formula, symmetry, system, method, result
In2AgPTe2(100) surface, I-4m2, from the bulk band edges, ML-HSE06, E_vac − E_VBM 5.19 eV
Pd4LaP2(301) surface, P4_2/mnm, -, ML-RPBE, RPBE adsorption energy of H -0.28 eV